Machine-learning estimates, not calculations

bixbyite Sc2O3, Ba on Sc's site next to interstitial N; ML-estimated HSE06 (remark: shallow levels aren't counted); location of ε(-3/-4) above the valence band edge 4.73 eV
silicon, 1NN complex of a single F interstitial with Br substituting for Si; ML-estimated HSE06 (remark: shallow levels aren't counted); transition level for +1/0 relative to the VBM 0.9 eV
tetragonal SrTiO3, nearest-neighbour configuration of Be at a site normally held by Ti and Cl at an interstitial site; ML-HSE06; energy gain upon Be_Ti(-2) + Cl_i(+1) → Be_Ti–Cl_i(-1) 0.89 eV
4H-SiC, substitutional Zn on the C site as a nearest neighbour of a single Ge atom replacing Si; ML-HSE06 (remark: shallow levels aren't counted); ε(+2/+1) referenced to the valence band edge 0.08 eV
monoclinic HfO2, F-on-O substitution next to one Li atom in place of a host Hf atom; surrogate HSE06; reaction energy gain for F_O(+1) + Li_Hf(-1) → F_O–Li_Hf(0) 0.94 eV
Y2O3, S_O bound to a nearest-neighbour O vacancy in charge state +2, bixbyite; surrogate r2SCAN; activation energy for migration 1.9 eV
bulk 2H-WSe2, Ge_W-V_W complex; ML-HSE06; binding energy with pair and constituents neutral 0.58 eV
wurtzite ZnO in P63mc, complex of Cl substituting for O and a Cu atom at an interstitial site; estimated HSE06; binding energy in the neutral charge state -0.44 eV
beta-trisilicon tetranitride, complex formed by Ga substituting for N and vanadium at an interstitial site; ML-estimated DFT-HSE06 (remark: shallow levels aren't counted); transition level below conduction band (+3/+2) 5.15 eV
CdTe, +3 state of mobile interstitial In, zinc-blende; ML-estimated HSE06; hopping barrier for long-range diffusion 0.99 eV
diamond, Nb_C-V_C pair [-1]; ML-HSE06; kinetic barrier to long-range diffusion 8.45 eV
zinc-blende GaP, hydrogen interstitial beside a strontium atom occupying a gallium site; estimated HSE06; binding energy (positive if they attract) (Fermi level at mid-gap) 1.12 eV
quartz-type GeO2, Mg atom occupying a Ge site paired with a H interstitial; ML-predicted HSE06; binding energy of the pair in charge state 0 1.81 eV
α-Al2O3, one F atom in an interstitial position immediately neighbouring one Ge atom in place of a host Al atom; surrogate HSE06; association energy for Ge_Al(-1) + F_i(-1) → Ge_Al–F_i(-2) 0.08 eV
monoclinic Ga2O3, Te substituting for O beside In substituting for Ga; surrogate HSE06; fixed-charge binding energy for In_Ga(0) + Te_O(0) → In_Ga–Te_O(0) -0.04 eV
zircon, ZrSiO4, W in place of one Si atom beside La replacing a Si atom; estimated HSE06 (remark: shallow levels aren't counted); ε(-2/-3) − E_V 6.23 eV